# Machine-learning estimates (not simulated directly)

[ML-r2SCAN+rVV10] Bi4Pd2Sr3 (C2/m): Drude plasma energy ħΩ_p = 2.43 eV
[an ML model of a learned potential] amorphous Ge20Si5Te16Se59: dens. = 4.11 g/cm^3